Machine-learning estimates for known or invented materials.

Calculations on the (0001) surface plane of Sc3Pa (P63/mmc, #194) with ML-BEEF-vdW, on RPBE's structures yield a S adsorption energy (BEEF-vdW) of -3.58 eV. With ML-r²SCAN+rVV10 with HSE06 band edges, we obtain for the SnSe(010) [Cmcm]/tetragonal TeO2(101) interface a VBO (SnSe relative to TeO2) of 2.75 eV. With ML-HSE06 + spin-orbit coupling, we obtain for the Hg0.125Zn0.875S0.1875Se0.8125–Ga0.0625Al0.9375As heterointerface, coherently strained to (001)-oriented GaP (remark: this method failed a lab check) a VBO (Hg0.125Zn0.875S0.1875Se0.8125 relative to Al0.9375Ga0.0625As) of -0.42 eV. Calculations on the (011) surface of CsYMgS3 (Cmcm) (from the bulk band edges) with ML-HSE06 yield an IP of 5.81 eV. Calculations on Cl on O's site in Ba4Sn3O10 (I4/mmm) with ML-HSE06 (remark: further charges may be stable) yield a (+/0) level relative to the valence band maximum of 3.13 eV. Calculations on CrTeSe (C2/m, #12) with ML-r²SCAN+rVV10 yield a ΔH_f of -0.53 eV/atom. Calculations on melt-quenched amorphous 43.9Al2O3·37.4WO3·18.7PbO with ML-r²SCAN+rVV10 (remark: a learned potential made the glass) yield a ρ of 5.08 g/cm³. Calculations on Fe5SiZn4 (P4/mmm, #123) with ML-r²SCAN yield a ħω_p of 4.15 eV. Calculations on amorphous Ca0.7Ga0.3O0.99N0.11 on GaN with ML-r²SCAN with hybrid band edges (remark: a learned potential made the glass; this method failed a lab check) yield a ΔE_c (Ca0.7Ga0.3O0.99N0.11 relative to GaN) of 0.81 eV. With ML-r²SCAN+rVV10 with HSE06 band edges, we obtain for Fm-3m CoSi2(110) on P2/c YTaO4(010) (remark: this method failed a lab check) an electron Schottky barrier of 0.93 eV. Calculations on TaB2 (P6/mmm, #191) with ML-r²SCAN yield a mean linear CTE at 300 K of 7.1 ×10⁻⁶ K⁻¹. Calculations on RuScP (P-62m, #189) with ML-r²SCAN yield a predicted band gap E_g of 0.00 eV. Calculations on Ba4PoSe3 (Pmmm) with ML-r²SCAN and r²SCAN+rVV10 yield an ε(0) of 12.6. With ML-r²SCAN, we obtain for ErSi on SiGe(001) a γ_int of 0.86 J/m^2. With ML-r²SCAN, we obtain for the (20-25) surface plane of VCu3SeS3 (R3m, #160) an IP of 4.77 eV. Calculations on CuS2 in contact with 6H-SiC(000-1) with ML-r²SCAN yield a γ_int of 0.76 J/m^2. Calculations on NbNaSeS (P-1, #2) with ML-r²SCAN yield a K_0 of 71 GPa. With ML-r²SCAN+rVV10 with HSE06 band edges, we obtain for the monoclinic Ag2SiS3(001)/trigonal CaCd2Sb2(0001) interface a VBO (Ag2SiS3 relative to CaCd2Sb2) of -1.64 eV. Calculations on Pt3Ca7 (P63mc, #186) with ML-r²SCAN yield a shear elastic modulus of 15.4 GPa. Calculations on FeTh (Cmcm, #63) with ML-PBEsol + spin-orbit coupling yield a resistivity ρ at 300 K of 49 uOhm cm. With ML-r²SCAN+rVV10, we obtain for melt-quenched amorphous As25B60Se15 (remark: a learned potential made the glass) a ρ of 4.52 g/cm³. Calculations on SnV2ZrO8 (P21/c, #14) with ML-r²SCAN, quasi-harmonic to first order yield an average linear CTE at 300 K (r2SCAN) of 5.1 ×10⁻⁶ K⁻¹. With ML-r²SCAN, we obtain for a stack with V oxide between amorphous SiO2 and amorphous HfO2 (remark: a learned potential made the glass; this method failed a lab check; the HfO2 is largely crystalline) a threshold voltage shift of -0.233 V. With ML-r²SCAN, we obtain for the Ge_Ta + Ta_Ge antisite pair in TaGe2 (P6222, #180) (charge: 0) a formation energy of a pair of neighbouring anti-site defects of 3.93 eV. With ML-r²SCAN, we obtain for Sb2P2Ir (P21/c, #14) a predicted band gap E_g of 0.00 eV. With ML-r²SCAN with HSE06 band edges, we obtain for HfOs on CdSe(000-1) (remark: this method failed a lab check) an electron Schottky barrier of 0.14 eV. Calculations on P63/mmc Mg(0001) on Fm-3m K2SiF6(110) with ML-r²SCAN+rVV10 with HSE06 band edges (remark: this method failed a lab check) yield an electron Schottky barrier of 2.70 eV. Calculations on a Mg dopant on a Sc site (Mg_Sc) in Sc2CF2 (P-3m1, #164) with ML-r²SCAN+rVV10 with HSE06 band edges (remark: further charges may be stable) yield a (0/−) level relative to the valence band maximum of 0.41 eV. With ML-HSE06, we obtain for RaAgSbO4 (I4mm, #107) a predicted band gap E_g of 1.63 eV. With ML-r²SCAN+rVV10 with HSE06 band edges, we obtain for a film of rutile IrO2(101) on tetragonal NbO2(101) (remark: this method failed a lab check) an electron Schottky barrier of 0.65 eV. With ML-r²SCAN, we obtain for ZrBaS3 (R-3m, #166) (remark: without LO-TO splitting) a top zone-centre optical mode of 390 cm⁻¹. With ML-r²SCAN, we obtain for a neutral vacant Zn site (Va_Zn) in Zn9Mn2La3 (Immm, #71) (under zinc-rich conditions) an energy of formation of 1.06 eV.